Properties predicted by machine learning for materials that may not exist

Compound; Symmetry; Case; Functional; Remark; Result
amorphous Si0.76Ge0.16Ca0.08O1.92; -; -; ML-r²SCAN; a learned potential made the glass; zero-frequency dielectric constant 4.84
amorphous As29Ga5Ge27Se39; -; -; ML-r²SCAN; a learned potential made the glass; zero-frequency dielectric constant 14.5
MgTaRu6C2; P312; (2-1-12)-oriented surface; ML-r²SCAN; -; γ_surf 2.54 J m⁻²
Mn2CoGaN; C2/m; -; ML-GGA-PBEsol; -; room-temperature resistivity 76 μΩ cm
Li2PtGa; F-43m; (111)-oriented surface; ML-RPBE; -; ΔE_N (RPBE) 0.87 eV
YV3CoRu3; P4/mmm; -; ML-r²SCAN; -; bulk elastic modulus 178 GPa
RbMgTaCdSe4; Pnma; -; ML-r²SCAN and r²SCAN+rVV10; -; ε∞ 6.23
Zr2Rh on diamond(111); -; -; ML-r²SCAN; -; specific interface energy γi 2.43 J m⁻²
SiGe3 covered by a-Si0.8Ca0.2O1.8; -; -; ML-r²SCAN with hybrid band edges; "a learned potential made the glass; this method failed a lab check"; CBO (Si0.8Ca0.2O1.8 relative to SiGe3) 3.49 eV
Y3InP; Pnma; -; ML-r²SCAN+rVV10; -; plasma frequency ωp 1.82 eV
Y7Cu7Te2Se20; P-1; -; ML-r²SCAN; -; bulk elastic modulus 53 GPa
SrTi0.5Sn0.5O3/Ag0.5Na0.5NbO3 heterojunction (substrate: SrTiO3(001)); -; -; an ML model of a dielectric-dependent hybrid+SOC; this method failed a lab check; conduction-band edge of Na0.5Ag0.5NbO3 above that of SrSn0.5Ti0.5O3 -1.80 eV
β-Al1.25In0.5Ga0.25O3/β-Al1.5Ga0.5O3 on β-AlGaO3(−201); -; -; an ML model of a dielectric-dependent hybrid+SOC; this method failed a lab check; conduction-band edge of β-Al1.5Ga0.5O3 above that of β-Al1.25In0.5Ga0.25O3 0.75 eV
Cs2Zn19Sb15As2; I-4; -; ML-r²SCAN+rVV10; -; elastic shear modulus 20.8 GPa
Ca2Be15Cd3Se20; P63/m; selenium interstitial migration, path: the easiest; ML-r²SCAN on a learned potential's paths; -; migration barrier 0.45 eV
Na8TiO6; I-4; Ti vacancy; ML-r²SCAN with HSE06 band edges; further charges may be stable; (0/+) CTL above the VBM 1.53 eV
C2H4N4Te; P21/c; -; ML-r²SCAN+rVV10; -; average electron effective mass 2.47 m₀
NaV3O8; P21/m; (10-1)-oriented surface; ML-r²SCAN; -; γ_surf 0.37 J m⁻²
germanium monosulfide monolayer/cobalt disilicide (111) interface; -; -; ML-r²SCAN+rVV10 with HSE06 band edges; this method failed a lab check; φBn 1.29 eV
Pb4Zr3PtO12; R3m; -; ML-HSE; -; formation energy per atom -2.12 eV/atom
Ga2Si10Ni3GeMo4W4; C2; -; ML-PBEsol+SOC; -; room-temperature resistivity 65 μΩ cm
ZrAs; P63/mmc; (0001)-oriented surface; ML-r²SCAN; -; γ_surf 1.78 J m⁻²
CoPaCl6; R-3; -; ML-r²SCAN+U; -; formation energy per atom -1.80 eV/atom
LiHf2H6; R3m; -; ML-r²SCAN; -; bulk elastic modulus 100 GPa
crystalline Sr3TiN4/a-HfO2, with 7 O/nm² at the interface; -; -; ML-r²SCAN; a learned potential made the glass; work of separation with slabs frozen at the interface geometry 3.13 J m⁻²
film of Ti5Ge3 on cadmium sulfide (0001); -; -; ML-r²SCAN; -; specific interface energy γi -0.47 J m⁻²
amorphous Ti0.9B0.1O1.19N0.51 on Ga2AsSb; -; -; ML-r²SCAN with hybrid band edges; "a learned potential made the glass; this method failed a lab check"; CBO (Ti0.9B0.1O1.19N0.51 relative to Ga2AsSb) 0.78 eV
Cd4MgO5; R3m; at 300 K; ML-r²SCAN; -; κ_lat without phonon-isotope scattering 8.4 W/m-K
YGeO3Br; C2/m; -; ML-r²SCAN; -; formation energy per atom -2.54 eV/atom
gallium arsenide/GaP0.1875As0.8125 heterojunction (substrate: Ge(110)); -; -; ML-HSE06+SOC; this method failed a lab check; valence-band edge of GaAs above that of GaAs0.8125P0.1875 0.06 eV
Tl2MgSiO4; Cm; -; ML-r²SCAN; -; hole mass 1.34 m₀
film of LaGa2 on beryllium telluride (001); -; -; ML-r²SCAN; -; specific interface energy γi -0.36 J m⁻²